Estimated by a model fitted to DFT

tetragonal VNi3 (001)/tetragonal tungsten trioxide (001) by ML-predicted r2SCAN+rVV10 (remark: this method failed a lab check: work of separation) -> work of separation 1.65 J m-2
Pnma TlAgTe(001) on P63/mmc LiNbO2(0001) by ML-predicted r2SCAN+rVV10 -> work of separation 0.57 J m-2
c-BN (110)/monoclinic indium tantalate (110) by ML-predicted r2SCAN+rVV10 -> work of separation 1.93 J m-2
Pnnm CrB4(001) on Fd-3m YPt2(111) by ML-predicted r2SCAN+rVV10 -> work of separation 3.95 J m-2
La(111) on Mo-ended Mo3Si(001) (A15 structure) by ML-predicted r2SCAN+rVV10 (remark: this method has passed no lab check, and failed one on pairs that react) -> work of separation 2.96 J m-2
hexagonal LaCu2 (0001)/cubic strontium chloride (111) by ML-predicted r2SCAN+rVV10 (remark: this method failed a lab check: work of separation) -> work of separation 0.36 J m-2
hexagonal molybdenum mononitride (11-20)/hexagonal AuSn (0001) by ML-predicted r2SCAN+rVV10 -> work of separation 2.21 J m-2
tetragonal zinc gallium selenide (100)/cubic sodium chloride (100) by ML-predicted r2SCAN+rVV10 -> work of separation 0.16 J m-2
trigonal Sb2Te (0001)/rhombohedral antimony telluride (0001) by ML-predicted r2SCAN+rVV10 (remark: this method failed a lab check: work of separation) -> work of separation 0.37 J m-2
L12 NbIr3 (111)/tetragonal titanium aluminide (110) by ML-predicted r2SCAN+rVV10 -> work of separation 4.67 J m-2
lanthanum (111) deposited on molybdenum diboride (01−12) by ML-predicted r2SCAN+rVV10 (remark: this method has passed no lab check, and failed one on pairs that react) -> work of separation 3.23 J m-2
hexagonal magnesium diboride (10-10)/cubic neodymium hexaboride (111) by ML-predicted r2SCAN+rVV10 -> work of separation 2.62 J m-2
F-43m BP(110) on Pnma Ca3SiO(001) by ML-predicted r2SCAN+rVV10 -> work of separation 1.21 J m-2
hafnium (0001) deposited on Sr-terminated strontium hafnate (010) by ML-predicted r2SCAN+rVV10 (remark: this method failed a lab check: a work of adhesion's change between two substrates) -> work of separation 1.41 J m-2
fcc palladium (110)/rhombohedral NaTmS2 (10-14) by ML-predicted r2SCAN+rVV10 (remark: this method failed a lab check: work of separation) -> work of separation 1.91 J m-2
hexagonal tantalum diboride (0001)/rhombohedral thallium(I) oxide (0001) by ML-predicted r2SCAN+rVV10 (remark: this method failed a lab check: work of separation) -> work of separation 1.44 J m-2
R-3m PdCoO2(01-15) on Pm-3m Pd3Sn(100) by ML-predicted r2SCAN+rVV10 -> work of separation 2.63 J m-2
iron (110) deposited on gallium nitride (11−20) by ML-predicted r2SCAN+rVV10 (remark: this method failed its lab check) -> work of separation 2.65 J m-2
trigonal hafnium ditelluride (0001)/loellingite iron diarsenide (010) by ML-predicted r2SCAN+rVV10 (remark: this method failed a lab check: work of separation) -> work of separation 0.29 J m-2
hexagonal Pt2B (0001)/bcc tantalum (100) by ML-predicted r2SCAN+rVV10 -> work of separation 4.81 J m-2
cubic ZrMo2 (111)/AuCu3-type TmIn3 (110) by ML-predicted r2SCAN+rVV10 -> work of separation 3.32 J m-2
orthorhombic titanium monosilicide (001)/monoclinic vanadium pentoxide (001) by ML-predicted r2SCAN+rVV10 (remark: this method failed a lab check: work of separation) -> work of separation 2.52 J m-2
rhombohedral RbDyO2 (0001)/cubic silver bromide (100) by ML-predicted r2SCAN+rVV10 -> work of separation 0.4 J m-2
CsCl-type NdCd (111)/rock-salt sodium iodide (100) by ML-predicted r2SCAN+rVV10 (remark: this method failed a lab check: work of separation) -> work of separation 0.43 J m-2